chalcopyrite BeGeAs2, point defect Sb_Ge, at the chemical potential limit most favorable to the defect | ML-r2SCAN with HSE06 band edges (remark: further charges may be stable) | defect formation energy of the +1 charge state for EF at the valence band edge 0.32 eV
Zn2Pd2OSe2F2 in I4/mmm | ML-r²SCAN | Pugh's ratio B/G 3.34